| formula | symmetry | case | method | vacuum work function [eV] |
|---|---|---|---|---|
| ZrMnGa | P63/mmc | (10-13) surface | ML-r2SCAN meta-GGA | 3.77 |